Surrogate-model predictions

Crystal, Method, Remark, Work of separation W_sep [J/m²]
Pm-3m TbMg(100) on P63/mmc Ta2GaC(0001), ML-predicted r²SCAN+rVV10, -, 3.31
Fm-3m Co(111) on Fm-3m Au(110), ML-predicted r²SCAN+rVV10, -, 2.87
hexagonal titanium(0001)/orthorhombic AlGaN2(010) [wurtzite (10-10)] interface, ML-predicted r²SCAN+rVV10, this method failed a lab check: work of separation, 3.39
AgMg(110)/Ti-terminated Ti2AlC(0001) (211 MAX structure), ML-predicted r²SCAN+rVV10, "this method has passed no lab check, and failed one on pairs that react", 3.15
CuAu-I-type platinum manganese (101)/monoclinic Nb2Se3(10-1) interface, ML-predicted r²SCAN+rVV10, -, 1.19
Fm-3m CaSe(100) on P-4m2 AlGaAs2(112) [zincblende (110)], ML-predicted r²SCAN+rVV10, -, 0.55
orthorhombic lanthanum scandate (100)/cubic strontium titanate (110) interface, ML-predicted r²SCAN+rVV10, -, 2.91
Fm-3m Rh(111) on P63/mmc Pt2B(0001), ML-predicted r²SCAN+rVV10, -, 4.12
hexagonal technetium(10-10)/orthorhombic platinum digermanide (110) interface, ML-predicted r²SCAN+rVV10, -, 3.1
cubic iron(110)/orthorhombic disilicon dinitride oxide (100) interface, ML-predicted r²SCAN+rVV10, this method failed a lab check: work of separation, 2.67
orthorhombic osmium diphosphide (101)/tetragonal K2MgH4(001) interface, ML-predicted r²SCAN+rVV10, -, 0.61
Fd-3m YRh2(111) on P-6m2 ZrTe(10-10), ML-predicted r²SCAN+rVV10, -, 1.96
β-Co(110)/chalcopyrite silver aluminum telluride (110) interface, ML-predicted r²SCAN+rVV10, this method failed a lab check: work of separation, 2.01
orthorhombic YGe3(010)/orthorhombic rhodium(III) sulfide (100) interface, ML-predicted r²SCAN+rVV10, this method failed a lab check: work of separation, 2.8
I41md NbP(001) on P21/c NdPO4(010), ML-predicted r²SCAN+rVV10, this method failed a lab check: work of separation, 1.47
Fm-3m Al(111) on Cmcm YGe3(010), ML-predicted r²SCAN+rVV10, -, 1.89